Estimates for ideal, clean interfaces

ML-estimated r2SCAN+rVV10 gives a GeTe(11-20) (R3m)/BeS(110) (F-43m) stack a work of separation W_sep of 0.3 J m⁻².
ML-estimated r2SCAN+rVV10 predicts that an YB6(111) (Pm-3m)/Sn(100) (I41/amd) stack has a work of separation W_sep of 1 J m⁻².
ML-estimated r2SCAN+rVV10 predicts that a Pd20Te7(01-12) (R-3)/BiOBr(001) (P4/nmm) stack (remark: this method failed a lab check: work of separation) has a work of separation W_sep of 0.4 J m⁻².
ML-estimated r2SCAN+rVV10 predicts that a CoGa(110) (Pm-3m)/YB4(110) (P4/mbm) stack has a work of separation W_sep of 3.3 J m⁻².
ML-estimated r2SCAN+rVV10 gives a film of Cr(110) on S-terminated Ti2SC(0001) (remark: this method has passed no lab check, and failed one on pairs that react) a work of separation W_sep of 2.8 J m⁻².
ML-estimated r2SCAN+rVV10 gives Im-3m Li(100) on I4/mcm Mo5Si3(100) a work of separation W_sep of 2.3 J m⁻².
ML-estimated r2SCAN+rVV10 gives P63/mmc V2AlC(0001) on Fm-3m Al(111) a work of separation W_sep of 5 J m⁻².
ML-estimated r2SCAN+rVV10 predicts that a HfO2(10-1) (P21/c)/BaBr2(100) (Pnma) stack has a work of separation W_sep of 0.8 J m⁻².